compound & symmetry & case & functional & remark & result \\
\hline
strontium yttrium oxide & Cmcm, No. 63 & Zr incorporated on the Y sublattice (Zr$_\text{Y}$) & ML-r²SCAN with HSE06 band edges & further charges may be stable & charge-state transition level (+/0) referenced to the VBM 4.36 eV \\
Ca3Ga3Ge2TaO14 & Pc & - & ML-HSE06 hybrid DFT & - & low-frequency dielectric constant 17.5 \\
Co3Rh4Sb & P4/mmm & - & ML-r2SCAN meta-GGA & - & free-carrier plasma frequency 4.31 eV \\
fcc Al(110) on orthorhombic Nb$_2$B$_3$(010) & - & - & ML-r²SCAN+rVV10 & this method failed a lab check & work of separation per unit area 3.76 J m⁻² \\
KPtSi$_2$P & I4mm, No. 107 & - & ML-r2SCAN meta-GGA & - & enthalpy of formation -0.48 eV per atom \\
Ba$_2$IrH$_5$ & I4mm, No. 107 & - & ML-r2SCAN meta-GGA & - & bulk modulus 40.6 GPa \\
BaCu$_3$Al$_2$ & P4/nmm, No. 129 & (100) surface plane & an ML model of the study of adsorption in HSE06 (starting from r²SCAN's structures) & - & energy of adsorption of CO from the Heyd–Scuseria–Ernzerhof (HSE06) functional -1.38 eV \\
Pm-3n V3Si(110) on P42/mnm TiO2(110) & - & - & ML-r²SCAN+rVV10 & this method failed a lab check & work of separation per unit area 2.90 J m⁻² \\
MnSiP$_5$ & P$\bar{1}$, No. 2 & - & ML-r2SCAN meta-GGA & - & direction-averaged phonon thermal conductivity of the isotopically pure crystal at 300 K from the Boltzmann transport equation with r2SCAN 35 W/(m·K) \\
non-crystalline germanium-arsenic-tellurium-selenium (32 at.% Ge, 25 at.% As, 27 at.% Te and 16 at.% Se) & - & - & ML-HSE06 hybrid DFT & a learned potential made the glass & predicted bandgap energy with band tails omitted 1.47 eV \\
amorphous SiO$_2$/HfO$_2$ stack with a layer of scandium oxide & - & - & ML-r2SCAN meta-GGA & a learned potential made the glass; this method failed a lab check; the HfO2 is largely crystalline & ΔV$_T$ -0.118 V \\
Ca$_2$Al$_2$V$_6$InMo & C2/m, No. 12 & - & ML-r2SCAN meta-GGA & - & free-carrier plasma frequency 1.78 eV \\